Surrogate-model predictions

hafnon, HfSiO4, nearest-neighbour configuration of Sc occupying one Si site and substitutional Ti on the Hf site / ML-estimated HSE06 (remark: shallow levels aren't counted) / location of ε(-1/-2) above the valence band edge: 4.34 eV
theta-Al2O3, nearest-neighbor pair of interstitial Cl and As at an Al site / ML-estimated HSE06 (remark: shallow levels aren't counted) / location of ε(+2/+1) above the valence band edge: 2.17 eV
zinc-blende InP (F-43m), O_i interstitial beside Al substituting for In / ML-predicted HSE06 / defect-pair binding energy for Al_In(0) + O_i(0) → Al_In–O_i(0): 0.4 eV
wurtzite GaN, nearest-neighbor pair of an extra, interstitial nickel atom and a V_Ga vacancy / ML-HSE06 / binding energy (positive if they attract) (v_Ga(-1) + Ni_i(+1) → v_Ga–Ni_i(0)): 3.5 eV
cubic diamond (C), nearest-neighbour configuration of Sr occupying one C site and a single H interstitial / surrogate HSE06 (remark: shallow levels aren't counted) / transition level above valence band (0/-1): 2.27 eV
bulk 2H-WS2, complex of yttrium substituting for tungsten and a N_i interstitial / ML-predicted HSE06 (remark: shallow levels aren't counted) / ε(0/-1) − E_V: 0.57 eV
monoclinic HfO2 (P21/c), complex of Cu at a Hf site and substitutional La on the Hf sublattice / ML-predicted HSE06 / complex binding energy, Cu_Hf(-1) + La_Hf(-1) → Cu_Hf–La_Hf(-2): 0.74 eV
β-SiC, 1NN complex of substitutional As on the Si site with Bi substituting for C / ML-estimated HSE06 / binding energy (positive if they attract) (between neutral defects): 0.46 eV
bulk hexagonal BN, O at a site normally held by N with Zn substituting for B as its nearest neighbour / estimated HSE06 / binding energy at E_F = the conduction band's bottom: 1.92 eV
zinc-blende SiGe, Ag_Ge-Sn_Si pair, an ordered alloy / ML-HSE06 (remark: shallow levels aren't counted) / position of the 0/-1 level above the VBM: 0.44 eV
monoclinic ZrO2, Ti at a site normally held by Zr paired with one C atom in place of a host Zr atom at nearest-neighbour distance / surrogate HSE06 (remark: shallow levels aren't counted) / transition level above valence band (0/-1): 3.75 eV
ZnS (F-43m), Pd migration by the interstitial mechanism, zinc-blende, charge +2 / ML-predicted r2SCAN / migration barrier: 0.76 eV